Learned estimates of DFT results for materials that may not exist (not simulated directly).

ML-r2SCAN meta-GGA run on ScHf4S8 [#166] finished: optical reflectivity R at 450 nm = 28.6 %
ML-r2SCAN meta-GGA run on Nb7Ga [#229] finished: optical reflectivity R at 450 nm = 54.2 %
ML-r2SCAN meta-GGA run on NbNiIr [#62] finished: optical reflectivity R at 450 nm = 57.2 %
ML-r2SCAN meta-GGA run on SrCaIr4In2 [#187] finished: optical reflectivity R at 450 nm = 50.0 %
ML-r2SCAN meta-GGA run on Mg6NbAg5Pd3Au8 [#71] finished: optical reflectivity R at 450 nm = 61.2 %
ML-r2SCAN meta-GGA run on TiMnB4 [#191] finished: optical reflectivity R at 450 nm = 48.3 %
ML-r2SCAN meta-GGA run on BaCa2Ga2Ge2 [#71] finished: optical reflectivity R at 450 nm = 45.7 %
ML-r2SCAN meta-GGA run on La2Pd2Pb [#127] finished: optical reflectivity R at 450 nm = 46.8 %